Calculated results with some random noise added

approximate hybrid DFT (HSE06) predicts that Ti on Hf's site next to interstitial N in monoclinic HfO2 [P21/c] (remark: Ti_Hf–N_i can rearrange into a lower defect; N_i can rearrange into a lower defect) has an Eb (isolated defects minus complex) for Ti_Hf⁰ + N_i⁻ -> (Ti_Hf–N_i)⁻ of 0.53 eV.